# A fitted model's guesses for possibly hypothetical materials

[an ML model of a dielectric-dependent hybrid + spin-orbit coupling] Ba₀.₅Ca₀.₅ZrO₃–Ba₀.₅Sr₀.₅Zr₀.₇₅Sn₀.₂₅O₃ heterointerface on a (001) BiScO₃ substrate (remark: this method failed a lab check): conduction band offset ΔEc (positive if lower in Ba₀.₅Ca₀.₅ZrO₃) = 0.40 eV
[ML-r2SCAN] Ca₃Sr₄ (space group I4/mmm, no. 139): predicted bandgap = 0.00 eV
[ML-r2SCAN] amorphous SiO2/HfO2 with an oxide layer of 75% Cs and 25% Na (remark: a learned potential made the glass; this method failed a lab check; the HfO2 is largely crystalline): gate threshold voltage shift = -2.174 V
[ML-HSE06] Bi₂ZnZrO₆ (space group Cmc2₁, no. 36): predicted bandgap = 3.64 eV
[ML-r2SCAN] Y₂NiPd₃Pt₄ (space group P4̄m2, no. 115): predicted bandgap = 0.00 eV
[ML-HSE06 + spin-orbit coupling] In₀.₈₇₅Al₀.₁₂₅As₀.₇₅Sb₀.₂₅–ZnTe heterointerface on a (110) Zn₀.₅Cd₀.₅Te substrate (remark: this method failed a lab check): valence band offset ΔEv (positive if lower in ZnTe) = 0.30 eV
[ML-r²SCAN+U] GeTi₂O₅ (space group C2/c, no. 15): predicted bandgap = 1.55 eV
[ML-r²SCAN, quasi-harmonic to first order] BaFe₄P₁₂ (space group Immm, no. 71): αV/3 at room temperature (r2SCAN) = 8.0 ×10⁻⁶ K⁻¹
[ML-r2SCAN] Nb₃Ir₂W₂ (space group C2/m, no. 12): predicted bandgap = 0.00 eV
[ML-r²SCAN+rVV10 with HSE06 band edges] TaN(100) (Fm3̄m) deposited on Li₂CN₂(101) (I4/mmm) (remark: this method failed a lab check): n-type Schottky barrier height = 1.53 eV
[ML-r²SCAN+rVV10] NbN(100) (Fm3̄m)/SiC(110) (F4̄3m) junction (remark: this method failed a lab check): work of separation = 2.67 J/m2
[ML-r²SCAN+rVV10 with HSE06 band edges] CdS(101̄0) (P6₃mc)/ThCu₂P₂(0001) (P3̄m1) junction: valence band offset ΔEv (positive if lower in ThCu₂P₂) = -1.32 eV